Estimates, from a fitted model

ML-estimated band-gap energy [electron volts]
CsYS2: 3.9
Eu0.8Nd0.2BiBO4: 2.3
O4Pb1.43Sn1.57: 2.3
Zn(AlH₄)₂: 5.5
Rb₁.₉₂K₀.₀₈PtSe₂: 1.6
RbCd₄In₅Te₁₂: 1.4
Li₂CdSe₂(H₂S)₂: 3.3
Ba1.812H2.618Br0.9I0.1: 3.1